Values estimated by a neural network for real and hypothetical materials:

compound & symmetry & theory & ε″ (interband, 3 eV) \\
\hline
La$_2$Ag$_3$In$_4$Ga & P$\bar{4}$m2, No. 115 & ML-DFT (r2SCAN) & 12.9 \\
SrPd$_4$Ag$_2$ & I4/mmm, No. 139 & ML-DFT (r2SCAN) & 10.9 \\
Ba8Al21Si2Ni2 & R-3m & ML-DFT (r2SCAN) & 15.6 \\
CeY$_2$Zn$_3$ & P6/mmm, No. 191 & ML-DFT (r2SCAN) & 9.5 \\
Si$_3$Ge$_3$Pd$_7$Se$_7$ & C2/m, No. 12 & ML-DFT (r2SCAN) & 13.7 \\
MgZn & Fd-3m & ML-DFT (r2SCAN) & 8.0 \\
Ga$_5$Sn$_3$Ge$_4$Mo$_2$Pd & Cm, No. 8 & ML-DFT (r2SCAN) & 26.4 \\
La3ZrIn & P63/mmc & ML-DFT (r2SCAN) & 11.6 \\
Sc$_2$Au$_3$AlGe$_4$ & P$\bar{4}$m2, No. 115 & ML-DFT (r2SCAN) & 18.6 \\
LaCu$_2$Al$_3$ & P4/mmm, No. 123 & ML-DFT (r2SCAN) & 13.9 \\
Ba$_2$AuSn & R3m, No. 160 & ML-r2SCAN+rVV10 & 5.47 \\
Ba$_2$CaLa$_{12}$CN$_{11}$ & P4/mmm, No. 123 & ML-r2SCAN+rVV10 & 5.61 \\
Lu$_2$Ni$_{12}$P$_7$ & P$\bar{6}$, No. 174 & ML-DFT (r2SCAN) & 10.8 \\
Ni2Fe3Al3 & P-62m & ML-DFT (r2SCAN) & 13.2 \\
TiPd$_3$Sn & Cmcm, No. 63 & ML-DFT (r2SCAN) & 19.1 \\
Gd3Tm2Al20 & P-3m1 & ML-DFT (r2SCAN) & 20.1 \\
Ti$_4$Cu$_2$GeRu$_3$ & P4/mmm, No. 123 & ML-DFT (r2SCAN) & 24.4 \\
RbMn$_2$S$_2$ & I4/mmm, No. 139 & ML-DFT (r2SCAN) & 2.14 \\
CoCr$_2$ & P$\bar{3}$m1, No. 164 & ML-DFT (r2SCAN) & 29.1 \\
Y$_3$Sc$_6$Zn$_{12}$InPd$_{12}$ & P4/mmm, No. 123 & ML-DFT (r2SCAN) & 10.0 \\
Hf9Ti6C6S11 & Pm & ML-DFT (r2SCAN) & 8.0 \\
Zr$_2$MoPt & Fm$\bar{3}$m, No. 225 & ML-DFT (r2SCAN) & 19.2 \\
TaV$_3$C$_2$ & P$\bar{3}$m1, No. 164 & ML-DFT (r2SCAN) & 17.3 \\
TaFeAgRh & Pmmm, No. 47 & ML-DFT (r2SCAN) & 21.0 \\
AgInSe$_2$ & Pmn2$_1$, No. 31 & ML-r2SCAN+rVV10 & 4.57 \\
Ca$_2$Pt$_3$CuZn$_4$ & P$\bar{4}$m2, No. 115 & ML-DFT (r2SCAN) & 8.4 \\
Ba$_3$ZrAl$_8$ & R3m, No. 160 & ML-DFT (r2SCAN) & 16.1 \\
Y$_2$Ni$_4$PdGe$_3$ & P$\bar{4}$m2, No. 115 & ML-DFT (r2SCAN) & 8.7 \\
ZrTi$_3$C$_2$Sb$_2$ & P3m1, No. 156 & ML-DFT (r2SCAN) & 11.6 \\
Ca2CuCrP2 & P-6m2 & ML-DFT (r2SCAN) & 10.2 \\
Ni2Zn3Ge5 & P-4m2 & ML-DFT (r2SCAN) & 16.8 \\
LaRh2 & P4/nmm & ML-DFT (r2SCAN) & 17.5 \\